Estimated by a model fitted to DFT

- AlN, substitutional strontium impurity at the aluminum site next to a substitutional sulfur impurity at the nitrogen site: ML-estimated HSE E_b (positive = bound) for S_{N}^{+} + Sr_{Al}^{+} ⇌ (S_{N}-Sr_{Al})^{2+} -0.06 eV